Output of a DFT surrogate for materials that may not exist (not simulated directly)

crystal	space group	theory	predicted band gap Eg [eV]
Rb4FeSI12	P4/mmm, #123	ML-r2SCAN+U+rVV10	0.00
BeNiAs2O7	P1, #1	ML-r2SCAN+U	3.63